ML-DFT (r2SCAN) gives a neutral Y vacancy in YRe2 in Pmc21 (Y-rich) a net moment change of 0.0 Bohr magnetons. ML-DFT (r2SCAN) predicts that a neutral O vacancy in BiGa3O6 in P-1 (O-rich growth conditions) has a net moment change of 0.0 Bohr magnetons. ML-DFT (r2SCAN) predicts that a neutral Fe vacancy in FeAl3In2 in Pbcn (Fe-rich growth conditions) has a net moment change of 0.5 Bohr magnetons. ML-DFT (r2SCAN) gives a neutral O vacancy in Ba2Ag2MnO2Se2 in I4/mmm (O-rich growth conditions) a net moment change of 0.0 Bohr magnetons. ML-DFT (r2SCAN) gives a neutral N vacancy in Hf4MgTa3N5 in P2/m (N-rich growth conditions) a net moment change of 0.0 Bohr magnetons. ML-DFT (r2SCAN) predicts that a neutral O vacancy in SrGa2O4 in P21/c (O-rich growth conditions) has a net moment change of 0.0 Bohr magnetons. ML-DFT (r2SCAN) predicts that a neutral Zr vacancy in Zr2AlN in R3m (Zr-rich) has a net moment change of 0.0 Bohr magnetons. ML-DFT (r2SCAN) predicts that a neutral Ir vacancy in IrCu12 in I4/mmm (Ir-rich) has a net moment change of 0.0 Bohr magnetons.